Estimates, from a fitted model

# ML-estimated melting point [kelvin]; ML-estimated enthalpy of formation [eV atom⁻¹]; ML-estimated highest phonon frequency [cm⁻¹]; ML-estimated shear modulus [gigapascals]; ML-estimated volume per atom [Å³]
cadmium monofluoride, 890 -1.8 280 19.6 16.32
RbBaBr3, 992 -2.4 140 7.9 39.1
Pr5Al3Zn22Ir4, 1385 -0.48 280 47.7 17.39
YbSi, 1672 -0.73 330 46.0 21.4
bismuth monochloride, 581 -0.64 180 7.6 30.7
Al10V3Mo29, 2141 -0.20 380 115 15.11
CsPt, 1019 -0.16 210 9.2 34.8
Rb20H10F7NO6S4, 695 -1.6 1900 8.7 22.3
Rb3PrBr6, 975 -2.1 170 6.2 40.1
cubic Cs0.51Rh1.49 (Im-3m, #229), 1227 0.22 260 29.3 21.7
Mg2F5, 1140 -3.6 550 46.2 11.17
FeB2I3Br6, 441 -0.52 710 5.8 32.1
aluminum monoselenide, 1375 -1.0 440 18.1 24.3
cubic SPd2 (Fd-3m, #227), 1254 -0.27 380 32.8 15.46
K3Hf2P5S18, 994 -0.9 600 10.7 25.2
Sm0.25Ru0.75S1.96, 1487 -0.9 440 60 17.26
Ag2Mg3, 862 -0.15 260 24.0 19.36
V0.2Ta0.8, 2594 -0.01 230 63 17.32
OSbSe, 824 -0.8 520 19.0 20.7
Au11Sb3, 861 0.03 140 19.4 18.71
MnGaRe4PdRh, 1784 -0.17 260 103 14.41
CGe9N13, 1516 -0.15 1300 78 12.78
GdCdI5, 814 -1.2 160 7.6 40.4
Tl2TeH6, 419 0.11 2100 6.4 17.38